These calculated values have been blurred a little, so none is exact

Crystal, Case, Functional, E_CBM - E(0/-1) [eV]
monoclinic hafnium(IV) oxide, Si–Ti defect pair (SiHf–TiHf), approximate HSE06, 1.78